Ag5CeBa2S6 (space group C2/m) was studied in ML-r2SCAN, where its average electron effective mass equals 1.33 m_0.